Estimated by a model fitted to DFT

estimated r2SCAN+rVV10 predicts that Rb2PtCl6(100) (Fm-3m) on top of RuGe(100) (P213) has an ideal work of separation of 0.5 J m⁻².

estimated r2SCAN+rVV10 predicts that F-43m SiC(100) on F-43m HfPdSn(100) has an ideal work of separation of 3.9 J m⁻².